Machine-learning estimates, not calculations

trigonal MgAl₂C₂ (0001)/cubic K₂SnCl₆ (100) by ML-estimated r2SCAN+rVV10 -> work of separation 0.3 J m-2